Estimated by a model fitted to DFT

Q: What does ML-predicted hybrid DFT (HSE06) give for the Bi–vacancy complex (Bi_Ge–v_Si) in zinc-blende SiGe (ordered alloy phase)?
A: The binding energy (positive if they attract) (Bi_Ge(+1) + v_Si(-3) → Bi_Ge–v_Si(-2)) is 1.85 eV.

Task: estimate the ML-hybrid DFT (HSE06) result for the C–Zn complex (C_Zr–Zn_Zr) in monoclinic ZrO2 (space group P2_1/c, no. 14).
Answer: binding energy (positive if they attract) (C_Zr(+1) + Zn_Zr(0) → C_Zr–Zn_Zr(+1)) 1.26 eV

Task: estimate the ML-hybrid DFT (HSE06) result for Ca on Al's site next to Sr on Al's site in wurtzite AlN (space group P63mc).
Answer: binding energy (positive if they attract) (Ca_Al(+1) + Sr_Al(+1) → Ca_Al–Sr_Al(+2)) 0.32 eV

Task: estimate the ML-estimated hybrid DFT (HSE06) result for the Ag–Ag complex (Ag_Si–Ag_Si) in Si-I (remark: shallow levels aren't counted).
Answer: transition level above valence band (-1/-2) 1.05 eV

Task: estimate the ML-hybrid DFT (HSE06) result for the S–Ti complex (S_C–Ti_C) in C (space group Fd-3m, no. 227).
Answer: binding energy (positive if they attract) (S_C(+2) + Ti_C(0) → S_C–Ti_C(+2)) 0.43 eV

Q: What does ML-predicted hybrid DFT (HSE06) give for v_Si-mediated N_Si diffusion in 3C-SiC (1- charge state)?
A: The migration barrier is 6.17 eV.

Q: What does estimated hybrid DFT (HSE06) give for migration of the Ru interstitial in rhombohedral YOF (neutral charge state)?
A: The migration barrier is 1.76 eV.

Task: estimate the ML-hybrid DFT (HSE06) result for Be on Mg's site next to Sn on Mg's site in MgO (space group Fm-3m).
Answer: binding energy (positive if they attract) (between neutral defects) 0.84 eV

Task: estimate the ML-hybrid DFT (HSE06) result for the Zr–H complex (Zr_Hf–H_i) in o-HfO2 (space group Pca2_1, no. 29).
Answer: binding energy (positive if they attract) (Fermi level at mid-gap) -0.02 eV

Task: estimate the ML-predicted hybrid DFT (HSE06) result for a vacancy of O next to interstitial K in theta-Al2O3 (space group C2/m).
Answer: binding energy (positive if they attract) (between neutral defects) 1.65 eV

Task: estimate the estimated hybrid DFT (HSE06) result for a vacancy of S next to interstitial Fe in 2H-WS2 (space group P63/mmc).
Answer: binding energy (positive if they attract) (v_S(0) + Fe_i(+1) → v_S–Fe_i(+1)) 1.42 eV

Task: estimate the estimated hybrid DFT (HSE06) result for migration of the N interstitial in rutile SnO2 (2+ charge state).
Answer: migration barrier 1.47 eV

Q: What does ML-DFT (r2SCAN) give for migration of the Ge interstitial in garnet Y3Al5O12 (4+ charge state)?
A: The migration barrier is 1.4 eV.

Task: estimate the ML-predicted hybrid DFT (HSE06) result for the N–Zr complex (N_B–Zr_B) in h-BN (remark: shallow levels aren't counted).
Answer: transition level below conduction band (+1/0) 2.35 eV

Task: estimate the surrogate hybrid DFT (HSE06) result for the Li–Sb complex (Li_Zn–Sb_Zn) in cubic ZnSe.
Answer: binding energy (positive if they attract) (Li_Zn(-1) + Sb_Zn(0) → Li_Zn–Sb_Zn(-1)) 0.14 eV

Task: estimate the ML-predicted hybrid DFT (HSE06) result for B on Si's site next to Br on N's site in beta-Si3N4 (space group P63/m) (remark: shallow levels aren't counted).
Answer: transition level below conduction band (+1/-1) 1.69 eV

Q: What does ML-estimated hybrid DFT (HSE06) give for the Ge–Mn complex (Ge_Ga–Mn_Ga) in hexagonal GaN (remark: shallow levels aren't counted)?
A: The transition level above valence band (+1/0) is 1.17 eV.

Task: estimate the ML-estimated hybrid DFT (HSE06) result for C migration by the interstitial mechanism in GeO2 (space group P3121) (α-quartz, charge 0).
Answer: migration barrier 2.2 eV

Task: estimate the surrogate hybrid DFT (HSE06) result for the Mg–Si complex (Mg_Cu–Si_Cu) in cuprite Cu2O.
Answer: binding energy (positive if they attract) (between neutral defects) 0.83 eV

Q: What does ML-DFT (r2SCAN) give for Cu migration by the vacancy mechanism in ZrN (space group Fm-3m) (rock-salt, on N's site, paired with a vacancy of N)?
A: The migration barrier is 3.55 eV.

Q: What does ML-hybrid DFT (HSE06) give for the I–O complex (I_Te–O_i) in cubic CdTe?
A: The binding energy (positive if they attract) (between neutral defects) is 0.18 eV.

Task: estimate the ML-DFT (r2SCAN) result for migration of the S interstitial in zinc-blende AlAs (1+ charge state).
Answer: migration barrier 1.24 eV

Task: estimate the surrogate hybrid DFT (HSE06) result for S on O's site next to Zn on In's site in bixbyite In2O3 (space group Ia-3).
Answer: binding energy (positive if they attract) (S_O(0) + Zn_In(-1) → S_O–Zn_In(-1)) 0.66 eV

Task: estimate the surrogate hybrid DFT (HSE06) result for the Mg–Sc complex (Mg_Si–Sc_Si) in alpha-quartz SiO2 (space group P3_221, no. 154) (remark: shallow levels aren't counted).
Answer: transition level above valence band (0/-1) 2.41 eV

Q: What does ML-DFT (r2SCAN) give for migration of the Si interstitial in rhombohedral LaAlO3 (2+ charge state)?
A: The migration barrier is 1.72 eV.

Q: What does ML-estimated DFT (r2SCAN) give for migration of the As interstitial in zinc-blende GaP (2+ charge state)?
A: The migration barrier is 0.96 eV.

Q: What does ML-predicted hybrid DFT (HSE06) give for the P–N complex (P_O–N_i) in zircon-type HfSiO4 (remark: shallow levels aren't counted)?
A: The transition level above valence band (+6/+4) is 0.7 eV.

Task: estimate the ML-estimated DFT (r2SCAN) result for migration of the He interstitial in rock-salt TiC.
Answer: migration barrier 0.9 eV

Task: estimate the ML-hybrid DFT (HSE06) result for migration of the N interstitial in tetragonal SnO (3- charge state).
Answer: migration barrier 1.28 eV

Q: What does estimated DFT (r2SCAN) give for v_O-mediated F_O diffusion in wurtzite BeO (1+ charge state)?
A: The migration barrier is 4.72 eV.

Task: estimate the ML-estimated hybrid DFT (HSE06) result for the Al–W complex (Al_Ga–W_Ga) in beta-Ga2O3.
Answer: binding energy (positive if they attract) (Al_Ga(0) + W_Ga(+3) → Al_Ga–W_Ga(+3)) -0.05 eV

Q: What does ML-predicted hybrid DFT (HSE06) give for Se on O's site next to interstitial C in HfZrO4 (space group Pc) (an ordered alloy)?
A: The binding energy (positive if they attract) (Se_O(-2) + C_i(-2) → Se_O–C_i(-4)) is 0.43 eV.